This document contains no calculations or measurements, only machine-learned estimates of what each named method would give. Some random noise has been added.

The segregation energy (final minus initial energy as the dopant leaves the semiconductor interior for the best interface site) for indium at a site normally held by Si at the RhGa (relaxed from COD 1540930)/Si(001) interface (remark: an idealized interface), according to ML-r2SCAN, is about -1.6 eV.
For interstitial Li next to interstitial Li in zinc-blende SiGe (F-43m, an ordered alloy), the binding energy for neutral defects (isolated defects minus complex) at the ML-HSE06 level of theory is 0.65 eV.
The table lists the ML-HSE06 interstitial trapping energy for a vacant site bordered by two N in substitutional positions in diamond cubic Si after capturing interstitial lithium (remark: all defects neutral) as 2.25 eV.
The value we adopt for the ML-r2SCAN dopant segregation energy of selenium on a host lattice site at the Ge(111) face beneath a layer of PtGa2 (remark: an idealized interface) is -2.7 eV.
Going by ML-r2SCAN, the relaxed work of separation (cost per unit area of detaching the film, with the impurity on the more favourable face) for the RuAl(110)/ζ-Fe2N-type W2C(111) boundary decorated with boron at 0.79 monolayer coverage (remark: not checked against measurements) should be about 3.8 J/m².
